- film of cubic Ir (110) on hexagonal AlN (10-10): ML-r2SCAN+rVV10 with HSE06 band edges (remark: this method failed a lab check) Schottky barrier Φn 3.26 eV
- film of 3C-Ag (111) on orthorhombic AgCu2PS4 (010): ML-r2SCAN+rVV10 with HSE06 band edges (remark: this method failed a lab check) Schottky barrier Φn 1.23 eV
- P-6m2 MoP(10-10) on Pm-3m Mg3NF3(100): ML-r2SCAN+rVV10 with HSE06 band edges (remark: this method failed a lab check) Schottky barrier Φn 2.71 eV
- I4/mmm TiGa3(001) on P63/mmc WS2(0001): ML-r2SCAN+rVV10 with HSE06 band edges (remark: this method failed a lab check) Schottky barrier Φn 0.52 eV
- film of cubic LaB6 (111) on orthorhombic GeAsSe (001): ML-r2SCAN+rVV10 with HSE06 band edges (remark: this method failed a lab check) Schottky barrier Φn 0.59 eV
- Pnma HfSi(001) on Immm K2PtS2(001): ML-r2SCAN+rVV10 with HSE06 band edges (remark: this method failed a lab check) Schottky barrier Φn 0.82 eV
- film of pyrite-type PdAs2 (110) on corundum-type Cr2O3 (01-12): ML-r2SCAN+rVV10 with HSE06 band edges (remark: this method failed a lab check) Schottky barrier Φn 1.97 eV
- film of cubic ZrRh3 (100) on tetragonal AgTaF6 (001), lattice match 3: ML-r2SCAN+rVV10 with HSE06 band edges (remark: this method failed a lab check) Schottky barrier Φn 1.28 eV
- P63/mmc PtSb(10-10) on I-42d CuBSe2(110): ML-r2SCAN+rVV10 with HSE06 band edges (remark: this method failed a lab check) Schottky barrier Φn 1.58 eV
- film of delafossite PtCoO2 (11-20) on C-type Lu2Si2O7 (110): ML-r2SCAN+rVV10 with HSE06 band edges (remark: this method failed a lab check) Schottky barrier Φn 3.29 eV
- Fm-3m Fe3Si(110) on P42/nmc ZrO2(101): ML-r2SCAN+rVV10 with HSE06 band edges (remark: this method failed a lab check) Schottky barrier Φn 1.73 eV
- film of hexagonal YSi2 (10-10) on tetragonal ZnGa2Se4 (100): ML-r2SCAN+rVV10 with HSE06 band edges (remark: this method failed a lab check) Schottky barrier Φn 1.03 eV
- film of face-centered cubic Al (111) on orthorhombic TaVO5 (010): ML-r2SCAN+rVV10 with HSE06 band edges (remark: this method failed a lab check) Schottky barrier Φn -0.01 eV
- Im-3m Li(100) on Immm Sr2PdO3(001): ML-r2SCAN+rVV10 with HSE06 band edges (remark: this method failed a lab check) Schottky barrier Φn 0.47 eV
- film of tetragonal NbRu (101) on tetragonal AgInS2 (103): ML-r2SCAN+rVV10 with HSE06 band edges (remark: this method failed a lab check) Schottky barrier Φn 0.16 eV
- film of face-centered cubic Pd (100) on α-NaFeO2-type KBiS2 (10-14): ML-r2SCAN+rVV10 with HSE06 band edges (remark: this method failed a lab check) Schottky barrier Φn 0.07 eV